Estimates for ideal, clean interfaces

Q: What does ML-r2SCAN+rVV10 give for LaCd(100) [Pm-3m]/Bi2TeO6(010) [Cmce] (remark: this method failed a lab check: work of separation)?
A: The separation work is 6.65 J/m^2.

Q: What does ML-r2SCAN+rVV10 give for Fm-3m Rh(111) on P-6m2 WC(10-11)?
A: The separation work is 5.06 J/m^2.

Task: estimate the ML-r2SCAN+rVV10 result for ThN(100) [Fm-3m]/HfO2(001) [Pbca] (remark: this method failed a lab check: work of separation).
Answer: separation work 2.66 J/m^2

Q: What does ML-r2SCAN+rVV10 give for ScSi(111) [Cmcm]/PtCoO2(01-12) [R-3m]?
A: The separation work is 3.02 J/m^2.

Task: estimate the ML-r2SCAN+rVV10 result for CuInSe2(101) [I-42d]/BaSnO3(110) [Pm-3m].
Answer: separation work 0.89 J/m^2

Task: estimate the ML-r2SCAN+rVV10 result for P4/mmm FePt(101) on P6422 TaSi2(10-11).
Answer: separation work 3.66 J/m^2

Task: estimate the ML-r2SCAN+rVV10 result for Pd(110) [Fm-3m]/ZrW2(110) [Fd-3m].
Answer: separation work 5.99 J/m^2

Q: What does ML-r2SCAN+rVV10 give for Sr3SiO(010) [Pnma]/HfZrO4(001) [P21] [ferroelectric hafnia (100)]?
A: The separation work is 1.6 J/m^2.

Q: What does ML-r2SCAN+rVV10 give for Pm-3m NdZn(100) on F-43m GaAs(100) (remark: this method failed a lab check: work of separation)?
A: The separation work is 2.5 J/m^2.

Q: What does ML-r2SCAN+rVV10 give for R-3m PdCoO2(01-15) on Pm-3m TiRu(100)?
A: The separation work is 4.8 J/m^2.

Task: estimate the ML-r2SCAN+rVV10 result for P6/mmm YB2(10-11) on P-6m2 GaSe(0001) (remark: this method failed a lab check: work of separation).
Answer: separation work 0.68 J/m^2

Q: What does ML-r2SCAN+rVV10 give for Pt(100) [Fm-3m]/FeSe2(001) [Pnnm] (remark: this method failed a lab check: work of separation)?
A: The separation work is 2.71 J/m^2.

Q: What does ML-r2SCAN+rVV10 give for HoHg(110) [Pm-3m]/InP(110) [F-43m] (remark: this method failed a lab check: work of separation)?
A: The separation work is 1.73 J/m^2.

Q: What does ML-r2SCAN+rVV10 give for Li3Sb(111) [Fm-3m]/GaPO4(0001) [P3121]?
A: The separation work is 2.61 J/m^2.

Q: What does ML-r2SCAN+rVV10 give for MoP2(010) [Cmc21]/TaB2(0001) [P6/mmm]?
A: The separation work is 3.24 J/m^2.

Q: What does ML-r2SCAN+rVV10 give for Ni2Si(001) [Pnma]/Cr(110) [Im-3m]?
A: The separation work is 4.24 J/m^2.